Estimates, from a fitted model

Each compound, then its ML-estimated band-gap energy [electron volts]
BaYbAgTe3 is 1.17
SrHfAg2Se4 is 1.47
HgAg₀.₉₅H₀.₀₅PO₄ is 3.12
CoHg3(SeCl2)2 is 2.20
Cu0.55Al0.5Ge0.5S2 is 2.57
Ba₆Ga₂GeO₁₁ is 4.15
FeCuZrSe3 is 0.65
AgAlHg₂O₄ is 2.16